ML-DFT (r2SCAN) predicts that the V-Ru-W compound VRuW in No. 63 has a net magnetic moment μ of 0.00 Bohr magnetons per atom.

ML-r2SCAN+U gives MnSb2O4 in C2 a net magnetic moment μ of 0.00 Bohr magnetons per atom.

ML-DFT (r2SCAN) gives VRe2C in I4/mmm a net magnetic moment μ of 0.00 Bohr magnetons per atom.

ML-DFT (r2SCAN) gives TlSbO3 in P-31c a net magnetic moment μ of 0.00 Bohr magnetons per atom.

ML-DFT (r2SCAN) gives K2Pd3O8 in C2/m a net magnetic moment μ of 0.00 Bohr magnetons per atom.

ML-r2SCAN+rVV10 gives C<sub>3</sub>H<sub>9</sub>Br<sub>3</sub>P<sub>2</sub> in No. 14 a net magnetic moment μ of 0.00 Bohr magnetons per atom.

ML-DFT (r2SCAN) gives GeGa4O7 in C2/c a net magnetic moment μ of 0.00 Bohr magnetons per atom.

ML-r2SCAN+rVV10 predicts that ZnPd(BO<sub>3</sub>)<sub>2</sub> in No. 14 has a net magnetic moment μ of 0.00 Bohr magnetons per atom.

ML-r2SCAN+rVV10 gives CrMoO6 in Pm a net magnetic moment μ of 0.00 Bohr magnetons per atom.

ML-DFT (r2SCAN) predicts that CrTe<sub>7</sub>O<sub>16</sub> in No. 1 has a net magnetic moment μ of 0.00 Bohr magnetons per atom.

ML-DFT (r2SCAN) gives In7AlO12 in R-3 a net magnetic moment μ of 0.00 Bohr magnetons per atom.

ML-DFT (r2SCAN) predicts that Sr2Co12P7 in C2 has a net magnetic moment μ of 0.16 Bohr magnetons per atom.

ML-HSEsol predicts that the cesium gold chloride Cs<sub>3</sub>AuCl<sub>2</sub> in No. 164 has a net magnetic moment μ of 0.00 Bohr magnetons per atom.

ML-r2SCAN+U gives the sodium cobalt cadmium fluoride Na<sub>2</sub>CoCdF<sub>7</sub> in No. 152 a net magnetic moment μ of 0.00 Bohr magnetons per atom.

ML-DFT (r2SCAN) predicts that the La-Co-Ag compound La<sub>2</sub>Co<sub>2</sub>Ag in No. 65 has a net magnetic moment μ of 0.00 Bohr magnetons per atom.

ML-DFT (r2SCAN) gives the nickel arsenide Ni<sub>3</sub>As<sub>2</sub> in No. 63 a net magnetic moment μ of 0.00 Bohr magnetons per atom.